ML-r²SCAN on a learned potential's paths predicts that potassium diffusion via vacancies in monoclinic KNaZnO2 (space group C2/c, No. 15) (ion charge: 1, path: the easiest) has a migration energy of 0.46 eV. ML-DFT (r2SCAN) predicts that a (120)-oriented surface of tetragonal Zn5SSe4 (space group I-4, No. 82) has an ionization energy of 6.02 eV. ML-DFT (r2SCAN) gives rhombohedral DyTaC2 (space group R-3m, No. 166) a compression modulus of 225 GPa. ML-DFT (r2SCAN) gives orthorhombic Sr2MgNi2 (space group Immm, No. 71) an estimated energy gap of 0.00 eV. ML-DFT (r2SCAN) gives SrGe on an InAs(001) substrate a γ_int of -0.50 J/m2. ML-DFT (r2SCAN) gives YGa2 on a Si(110) substrate a γ_int of 0.70 J/m2. ML-r²SCAN+rVV10 with HSE06 band edges gives Fm-3m NaCl(100) on R-3 Y6WO12(10-11), fit 2 a valence band step from the substrate to the film of -0.87 eV. ML-DFT (r2SCAN) predicts that tetragonal TiZrNi2 (space group P4/mmm, No. 123) has an estimated energy gap of 0.00 eV. ML-r²SCAN+rVV10 with HSE06 band edges predicts that the ThNi2(0001) [P6/mmm]/GeTe(100) [Fm-3m] interface (remark: this method failed a lab check) has a barrier height ΦBn of 0.43 eV. ML-r²SCAN+rVV10 gives the Bi_Ga–Ga_Bi double antisite in hexagonal SrGaBi2 (space group P6/mmm, No. 191) (charge: 0) a formation energy of a close antisite pair of 0.68 eV. ML-DFT (r2SCAN) predicts that trigonal Na3PaGe2As6S21 (space group P3, No. 143) has a G-modulus of 6.9 GPa. ML-r²SCAN+rVV10 with HSE06 band edges predicts that P4/mmm TiAl(101) on F-43m ZnS(110) (remark: this method failed a lab check) has a barrier height ΦBn of 0.89 eV.